Rough figures, taken from calculations and perturbed at random.

The approximate HSE06 + spin-orbit coupling value of the electron SBH shift for S-doped a-Ti0.62Si0.38/Si contact sample 2 (dopant on Si site 1, layer 1, coordination: 2 Ti + 5 Si) is 0.0 eV.
Checked the approximate HSE06 + spin-orbit coupling electron SBH shift for Al-doped a-Co0.50Si0.50/Si contact sample 1 (dopant on Si site 4, layer 2, coordination: 2 Co + 3 Si) and got 0.0 eV.
With exchange and correlation described by approximate r2SCAN (VASP, relaxed), the electron SBH shift for Al for Si in plane 5 (site 1, with 2 Ge and 2 Si as neighbours) at a contact of amorphous Ti0.50(Si,Ge)0.50 on Si0.5Ge0.5, sample 2 is about 0.8 eV.
Entry for the antimony impurity occupying silicon site 4 in plane 4, surrounded by 4 Si, at an amorphous Ti0.50Si0.50 contact on silicon (sample 14): approximate HSE06 + spin-orbit coupling electron SBH shift = -0.40 eV.
Approximate HSE06 + spin-orbit coupling electron SBH shift for the antimony atom replacing silicon at site 5 of layer 1, next to 4 Ti and 2 Si atoms, in wide sample 4 of an amorphous Ti0.50(Si,Ge)0.50 contact to Si0.5Ge0.5: 0.04 eV.
For Al for Si in plane 2 (site 3, with 4 Si as neighbours) at a contact of amorphous Zr0.50Si0.50 on Si, sample 1, the approximate r2SCAN (Ansatz, on VASP's structure) electron SBH shift is about 0.3 eV.
The approximate r2SCAN (VASP, relaxed) electron SBH shift for B for Si in the film (site 12, with 4 Ti and 3 Si as neighbours) at a contact of amorphous Ti0.33Si0.67 on Si, sample 3 is about -0.31 eV.
When In substituting for Si in plane 1 (site 2, 1 Ti, 1 Ge and 3 Si neighbors) of the amorphous Ti0.50(Si,Ge)0.50/Si0.5Ge0.5 interface (wide sample 9) is treated with approximate r2SCAN (VASP, relaxed), the electron SBH shift is about 0.15 eV.
In the approximate HSE06 + spin-orbit coupling description of sample 23 of the junction between amorphous Ti0.50Si0.50 and the underlying Si with one Sn atom in an interstice of the film (site 1, coordination shell of 4 Ti and 5 Si), the electron SBH shift is about -0.35 eV.
In this work, the electron SBH shift for Ga substituting for Ge in plane 1 at the interface of amorphous Ti0.50(Si,Ge)0.50 on Si0.5Ge0.5 (site 4, with 3 Ti, 2 Ge and 1 Si neighbors, sample 9) at the approximate r2SCAN (VASP, relaxed) level is 0.24 eV.
As for the boron impurity occupying silicon site 1 in plane 3, surrounded by 4 Si, at an amorphous Ti0.50Si0.50 contact on silicon (sample 26), the electron SBH shift with approximate r2SCAN (Ansatz, unrelaxed) comes out at 0.27 eV.
